Estimated by a model fitted to DFT

cubic V(110) grown on cubic Fe(100)
functional: ML-estimated r²SCAN+rVV10
ideal work of separation (W_sep): 5.38 J m-2

hexagonal Ni₃N(10-11) grown on cubic Au(111)
functional: ML-estimated r²SCAN+rVV10
ideal work of separation (W_sep): 3.16 J m-2

cubic PrMg(100) grown on cubic YP(100)
functional: ML-estimated r²SCAN+rVV10
ideal work of separation (W_sep): 1.66 J m-2

P63/mmc NbSe2(0001) on Pbcn CaNb2O6(100)
functional: ML-estimated r²SCAN+rVV10
remark: this method failed a lab check: work of separation
ideal work of separation (W_sep): 0.54 J m-2